Surrogate-model predictions

We ran ML-predicted HSE06 on Hf on Ga's site next to Y on Ga's site in β-Ga2O3 (C2/m) and found that its binding energy (positive if they attract) (Fermi level at mid-gap) is 0.07 eV.
When a complex of the O vacancy and an extra, interstitial K atom in HfO2 (Pca21) is calculated with ML-estimated HSE06, the binding energy at E_F = the conduction band's bottom is 1.23 eV.
When the F_N-Nb_B complex in BN (F-43m) is calculated with estimated HSE06, the energy gain upon F_N(0) + Nb_B(-1) → F_N–Nb_B(-1) is 3.65 eV.
We ran surrogate HSE06 on the Zr_Ga-V_Ga complex in zinc-blende GaAs and found that its binding energy of the complex formed via Zr_Ga(+1) + v_Ga(-3) → Zr_Ga–v_Ga(-2) is 1.05 eV.
We ran estimated HSE06 on a single N interstitial directly beside the H interstitial in α-quartz SiO2 (P3221) and found that its stabilization energy of the pair in H_i(+1) + N_i(0) → H_i–N_i(+1) is 1.15 eV.
We ran ML-predicted HSE06 on the nearest-neighbour configuration of an interstitial Na atom and the In-on-Zr substitution in monoclinic ZrO2 (P21/c) and found that its binding energy evaluated at the host's own trapped hole's level is 0.03 eV.
We ran surrogate HSE06 on a complex of Ca replacing an Al atom and a K interstitial in wurtzite AlN (P63mc) and found that its binding energy (positive if they attract) (between neutral defects) is 5.36 eV.
We ran ML-HSE06 on the 1NN complex of a single Mo atom replacing Al with Si substituting for Al in rhombohedral LaAlO3 and found that its energy lowering upon pairing, Mo_Al(0) + Si_Al(+1) → Mo_Al–Si_Al(+1) is 0.07 eV.
We ran ML-HSE06 on a nearest-neighbor pair of a Mn interstitial and a F_i interstitial in rutile GeO2 and found that its pair binding energy for a Fermi level at the valence band's top is 0.29 eV.
We ran ML-predicted HSE06 on the As_B-Ba_B complex in zinc-blende BAs and found that its complex binding energy, As_B(0) + Ba_B(-1) → As_B–Ba_B(-1) is 0.19 eV.
When a N atom occupying a P site next to a Li_i interstitial in 3C-GaP is calculated with ML-estimated HSE06, the pair binding energy (N_P(0) + Li_i(+1) → N_P–Li_i(+1)) is -0.03 eV.
We ran ML-predicted HSE06 on a Zn atom at an interstitial site beside a Ga atom occupying a Zn site in wurtzite ZnO and found that its binding energy (positive if they attract) (Ga_Zn(+1) + Zn_i(+2) → Ga_Zn–Zn_i(+3)) is -1.06 eV.
We ran ML-predicted HSE06 on the nearest-neighbour configuration of a single Ru atom replacing Si and B on the Si sublattice in silicon and found that its energy released by the reaction B_Si(-1) + Ru_Si(+1) → B_Si–Ru_Si(0) is 0.48 eV.
When substitutional Sn on the Si site next to the Si monovacancy in 3C-SiC (F-43m) is calculated with ML-estimated HSE06, the fixed-charge binding energy for Sn_Si(0) + v_Si(+1) → Sn_Si–v_Si(+1) is 0.26 eV.
When the As_O-Hf_Y pair in bixbyite Y2O3 is calculated with ML-predicted HSE06, the binding energy (attraction positive) for As_O(+5) + Hf_Y(+1) → As_O–Hf_Y(+6) is -0.81 eV.
We ran ML-predicted HSE06 on the 1NN complex of the Nb_Al substitutional defect with La occupying one Al site in α-Al2O3 and found that its association energy for La_Al(0) + Nb_Al(+2) → La_Al–Nb_Al(+2) is 0.41 eV.
When a single C vacancy next to B on the C sublattice in C (Fd-3m) is calculated with ML-estimated HSE06, the fixed-charge binding energy for B_C(-1) + v_C(-2) → B_C–v_C(-3) is 1.3 eV.
When a nearest-neighbor pair of an O vacancy and substitutional Si on the Cu sublattice in cuprite Cu2O is calculated with surrogate HSE06, the charge-conserving binding energy for Si_Cu(+1) + v_O(0) → Si_Cu–v_O(+1) is -0.07 eV.
When Ag on Hf's site next to Al on Zr's site in Hf0.5Zr0.5O2 in hafnia's polar orthorhombic form, with Hf and Zr in alternate (001) planes is calculated with ML-estimated HSE06, the energy lowering upon pairing, Ag_Hf(-1) + Al_Zr(0) → Ag_Hf–Al_Zr(-1) is 1.1 eV.
We ran ML-predicted HSE06 on a nearest-neighbor pair of a lithium interstitial and iodine on the oxygen site in c-In2O3 and found that its pair binding energy (I_O(+3) + Li_i(+1) → I_O–Li_i(+4)) is -0.68 eV.
When a Br_N substitution next to Ge at a Si site in β-Si3N4 is calculated with ML-predicted HSE06, the binding energy with pair and constituents neutral is 1.51 eV.
We ran ML-estimated HSE06 on Ti occupying one Ga site with Be occupying one Ga site as its nearest neighbour in wurtzite GaN and found that its charge-conserving binding energy for Be_Ga(-1) + Ti_Ga(+1) → Be_Ga–Ti_Ga(0) is 0.58 eV.
When P on the O sublattice in the first coordination shell of Al occupying one La site in hexagonal La2O3 (P-3m1) is calculated with estimated HSE06, the binding energy with pair and constituents neutral is 1 eV.
When Sn replacing an In atom next to interstitial In in In0.5Ga0.5As, with In and Ga in alternate (001) planes (the real alloy is mostly random) is calculated with ML-predicted HSE06, the stabilization energy of the pair in Sn_In(+1) + In_i(+1) → Sn_In–In_i(+2) is -0.16 eV.